compound	symmetry	theory	result
Mg₂SrPbSe₄	P2/m, monoclinic	ML-r2SCAN with spin–orbit coupling	conduction-electron spin splitting 0 meV
NaAgSc₂O₄	P2/m, monoclinic	ML-r2SCAN+rVV10 shifted to the HSE06 gap	static electronic birefringence 0.10